Machine-learning estimates, not calculations

HfO4Zr (No. 7), Si_Hf-Mn_i, modeled as an ordered alloy by ML-HSE06 => E_bind (isolated defects minus complex) for Si_Hf^{+} + Mn_i^{4+} ⇌ (Si_Hf-Mn_i)^{5+} 1.85 eV